These calculated values have been blurred a little, so none is exact.

The short answer is that the approximate HSE06 band offset shift (Si0.5Ge0.5 − Si) for a substitutional Pb impurity (Ge or Si site) at the Si0.5Ge0.5-on-Si(111) interface (1.95×10¹⁴ per cm²) (remark: the alloy is an ordered stand-in) is -0.02 eV.
In this work, the band offset shift (Al0.25Ga0.75N − GaN) for arsenic substituted for nitrogen at the interface of Al0.25Ga0.75N grown on GaN(0001) (2.85×10¹⁴ per cm²) at the approximate HSE06 level is -0.21 eV.
Approximate r²SCAN predicts the band offset shift (InAs − GaSb) for aluminum substituted for gallium at the interface of InAs grown on GaSb(001) (1.33×10¹⁴ per cm²) to be -0.02 eV.
For Fe in place of Ga or In at the interface of In0.5Ga0.5As on InP(001) (1.43×10¹⁴ per cm²), we find the approximate r²SCAN band offset shift (In0.5Ga0.5As − InP) to be about 0.0 eV.
What does approximate r²SCAN give for the band offset shift (AlN − GaN) of interfacial Mn occupying Al or Ga lattice sites in the AlN/GaN(0001) heterostructure (2.85×10¹⁴ per cm²) (remark: a nearly equal site gives another shift)? -0.18 eV.
For Pb in place of Si at the interface of GaP on Si(001) (0.84×10¹⁴ per cm²), the band offset shift (GaP − Si) expected from approximate r²SCAN is about 0.06 eV.
Approximate r²SCAN | a substitutional C impurity (Ge or Si site) at the Si0.5Ge0.5-on-Si(110) interface (1.19×10¹⁴ per cm²) (remark: the alloy is an ordered stand-in) | band offset shift (Si0.5Ge0.5 − Si) | about 0.0 eV
The approximate r²SCAN band offset shift (AlAs − GaAs) for interfacial Sc occupying Al or Ga lattice sites in the AlAs/GaAs(001) heterostructure (0.78×10¹⁴ per cm²) is 0.02 eV.
For the band offset shift (InAs − GaSb) for aluminum substituted for gallium at the interface of InAs grown on GaSb(001) (0.66×10¹⁴ per cm²), the approximate r²SCAN value is -0.04 eV.
Method: approximate r²SCAN; property: band offset shift (In0.5Al0.5P − In0.5Ga0.5P); structure: Sc in place of Al, Ga or In at the interface of In0.5Al0.5P on In0.5Ga0.5P(001) (0.78×10¹⁴ per cm²); value: 0.0 eV.
Result for carbon occupying Ge or Si lattice sites at the interface of germanium on (001)-oriented silicon (1.69×10¹⁴ per cm²), approximate r²SCAN level, band offset shift (Ge − Si): about -0.01 eV.
The value we adopt for the approximate r²SCAN band offset shift (Si0.5Ge0.5 − Si) of a substitutional Sn impurity (Ge or Si site) at the Si0.5Ge0.5-on-Si(001) interface (1.69×10¹⁴ per cm²) (remark: the alloy is an ordered stand-in) is 0.02 eV.
We report the approximate r²SCAN band offset shift (In0.5Al0.5As − In0.5Ga0.5As) for nitrogen substituted for arsenic at the interface of In0.5Al0.5As grown on In0.5Ga0.5As(001) (1.44×10¹⁴ per cm²) as about 0.01 eV.
[approximate r²SCAN] The band offset shift (Si0.75Ge0.25 − Si) for interstitial oxygen at the interface of Si0.75Ge0.25 grown on (001)-oriented silicon (1.69×10¹⁴ per cm²) (remark: the alloy is an ordered stand-in; a nearly equal site gives another shift) is about 0.08 eV.
This section concerns a substitutional C impurity (Ge or Si site) at the Si0.75Ge0.25-on-Si(001) interface (1.69×10¹⁴ per cm²) (remark: the alloy is an ordered stand-in), whose band offset shift (Si0.75Ge0.25 − Si) in approximate r²SCAN is 0.0 eV.
We report the approximate r²SCAN band offset shift (Si0.75Ge0.25 − Si) for a substitutional Pb impurity (Ge or Si site) at the Si0.75Ge0.25-on-Si(110) interface (0.6×10¹⁴ per cm²) (remark: the alloy is an ordered stand-in) as about -0.01 eV.
The band offset shift (Si0.75Ge0.25 − Si) that approximate HSE06 assigns to a substitutional C impurity (Ge or Si site) at the Si0.75Ge0.25-on-Si(110) interface (1.19×10¹⁴ per cm²) (remark: the alloy is an ordered stand-in) is -0.02 eV.
As for interfacial In occupying Al or Ga lattice sites in the Al0.25Ga0.75As/GaAs(001) heterostructure (0.78×10¹⁴ per cm²), the band offset shift (Al0.25Ga0.75As − GaAs) with approximate r²SCAN comes out at -0.01 eV.
